Formula, Space group, Method, Mean electron effective mass [m_e]
Rb2Si3P3, #12, ML-r2SCAN+rVV10, 0.85